Rough figures, taken from calculations and perturbed at random

crystal  case  theory  binding energy of the pair in charge state 0 [eV]
monoclinic HfO2  Sc-on-Hf substitution as a nearest neighbour of Nb at a site normally held by Hf  approximate HSE06  0